Crystal; Symmetry; Method; Mean sound velocity vm [km s⁻¹]
orthorhombic Cr₅Co₃; No. 65; ML-DFT (r2SCAN); 4.2
tetragonal YNi₂Si₂; No. 139; ML-DFT (r2SCAN); 4.1
Ho2Al; P63/mmc; ML-DFT (r2SCAN); 2.4
SrSeO4; P21/c; ML-DFT (r2SCAN); 2.9